Approximate values from a learned model for materials that may not exist:

ML-r2SCAN run on Mo-Os-Al compound MoOs3Al2 [No. 164] finished: √⟨v_F²⟩ = 5.14 ×10⁵ m/s
ML-r2SCAN run on Ho5Al4AgRuAu4 [I4/mmm] finished: √⟨v_F²⟩ = 4.66 ×10⁵ m/s
ML-r2SCAN run on Zn-In compound Zn2In [No. 189] finished: √⟨v_F²⟩ = 12.9 ×10⁵ m/s
ML-r2SCAN run on CaAu3 [Pm] finished: √⟨v_F²⟩ = 8.7 ×10⁵ m/s
ML-r2SCAN run on Sn8GaGe2SbSe2S2 [No. 1] finished: √⟨v_F²⟩ = 3.59 ×10⁵ m/s
ML-r2SCAN run on Cu3Co2Al3 [Immm] finished: √⟨v_F²⟩ = 6.12 ×10⁵ m/s
ML-r2SCAN run on Ca-Ti-Ir compound CaTi2Ir2 [No. 8] finished: √⟨v_F²⟩ = 2.77 ×10⁵ m/s
ML-r2SCAN run on Ba-Ca-Cu compound BaCaCu10 [No. 191] finished: √⟨v_F²⟩ = 5.94 ×10⁵ m/s
ML-r2SCAN run on Co-Pd compound Co3Pd [No. 47] finished: √⟨v_F²⟩ = 5.28 ×10⁵ m/s
ML-r2SCAN run on Cu3Ge4Ga [No. 12] finished: √⟨v_F²⟩ = 8.6 ×10⁵ m/s
ML-r2SCAN run on La-Ni-Ir-In compound La2NiIrIn4 [No. 38] finished: √⟨v_F²⟩ = 4.14 ×10⁵ m/s
ML-r2SCAN+rVV10 run on Na3Pu2SnO6 [C2/m] finished: √⟨v_F²⟩ = 0.89 ×10⁵ m/s
ML-r2SCAN run on vanadium fluoride (V7F3) [No. 71] finished: √⟨v_F²⟩ = 2.26 ×10⁵ m/s
ML-r2SCAN run on Hf2TaSn [Cmcm] finished: √⟨v_F²⟩ = 3.70 ×10⁵ m/s
ML-r2SCAN run on silver nickel bromide (Ag6NiBr12) [No. 148] finished: √⟨v_F²⟩ = 1.45 ×10⁵ m/s
ML-r2SCAN run on Zr-Zn-Co-Pt compound Zr15Zn4CoPt2 [No. 5] finished: √⟨v_F²⟩ = 1.67 ×10⁵ m/s
ML-r2SCAN run on Y-Zn-Al compound Y3Zn4Al7 [No. 12] finished: √⟨v_F²⟩ = 5.96 ×10⁵ m/s
ML-r2SCAN run on Ir2Ca5Sr6NaBa [No. 5] finished: √⟨v_F²⟩ = 3.05 ×10⁵ m/s
ML-r2SCAN run on TiPd6Sb5 [Cmmm] finished: √⟨v_F²⟩ = 4.93 ×10⁵ m/s
ML-r2SCAN run on Rh-Pt compound Rh8Pt3 [No. 12] finished: √⟨v_F²⟩ = 4.77 ×10⁵ m/s
ML-r2SCAN run on La18Mg15Cu8Ni2Mo3 [C2] finished: √⟨v_F²⟩ = 1.74 ×10⁵ m/s
ML-r2SCAN run on manganese zirconium silicide (Mn6ZrSi) [No. 123] finished: √⟨v_F²⟩ = 2.42 ×10⁵ m/s
ML-r2SCAN run on Sr4Zn3Co2Cu2 [R3m] finished: √⟨v_F²⟩ = 3.63 ×10⁵ m/s
ML-r2SCAN+rVV10 run on sodium plutonium titanium selenide (Na3Pu2TiSe6) [No. 12] finished: √⟨v_F²⟩ = 0.94 ×10⁵ m/s
ML-r2SCAN run on Si2Pd2Zn [P321] finished: √⟨v_F²⟩ = 5.85 ×10⁵ m/s
ML-r2SCAN+U run on CrYGeO6 [No. 221] finished: √⟨v_F²⟩ = 1.33 ×10⁵ m/s
ML-r2SCAN run on Sc2Ti4Co18B3 [F-43m] finished: √⟨v_F²⟩ = 1.63 ×10⁵ m/s
ML-r2SCAN run on HfWTi [Imma] finished: √⟨v_F²⟩ = 2.55 ×10⁵ m/s
ML-r2SCAN run on Sc-In-Bi compound Sc4InBi2 [No. 140] finished: √⟨v_F²⟩ = 2.23 ×10⁵ m/s
ML-r2SCAN run on Mg-Ga-Sn compound Mg3GaSn2 [No. 65] finished: √⟨v_F²⟩ = 13.1 ×10⁵ m/s
ML-r2SCAN run on silver iridium telluride (Ag2Ir14Te9) [No. 87] finished: √⟨v_F²⟩ = 2.67 ×10⁵ m/s
ML-r2SCAN run on BaLa2Ag [Immm] finished: √⟨v_F²⟩ = 3.51 ×10⁵ m/s